Estimated by a model fitted to DFT

2H-MoS2, substitutional lithium on the molybdenum sublattice next to a chlorine interstitial
functional: ML-HSE06
binding energy (positive if they attract) (Li_Mo(-1) + Cl_i(+1) → Li_Mo–Cl_i(0)): 1.94 eV

fluorite CaF2, interstitial Co next to interstitial H
functional: ML-estimated HSE06
charge-neutral pair binding energy: 2.53 eV